compound	symmetry	functional	result
Na₃Tl₂US₆	C2/m, monoclinic	ML-r²SCAN	formation energy from the elements -1.15 eV/atom
BaGeO₂	Pbcm, orthorhombic	ML-r²SCAN, quasi-harmonic to first order	average linear CTE at 300 K (r2SCAN) 15.1 ppm/K
YPd3 on AlAs(001)	-	ML-r²SCAN	specific interfacial energy 0.35 J m⁻²
NiAs on AlGaN2(0001)	-	ML-r²SCAN	specific interfacial energy 1.51 J m⁻²